Values estimated by a neural network for known or invented materials:

formula; symmetry; theory; remark; result
PbTiO3/KSbO3, (001) orientation, at the in-plane lattice constant of Ba0.5Ca0.5SnO3; -; an ML model of a dielectric-dependent hybrid+SOC; this method failed a lab check; conduction-band offset (KSbO3 minus PbTiO3) -2.22 eV
Fm-3m Al(100) on Fm-3m HgF2(100); -; ML-r2SCAN+rVV10 with HSE06 band edges; this method failed a lab check; ΦBn -0.19 eV
La6Sc5In3Ge3Pd; #123; ML-r2SCAN; -; incompressibility 60 GPa
Ag18NiN6Se5O18; #143; ML-r2SCAN; -; valence-band hole effective mass 3.03 mₑ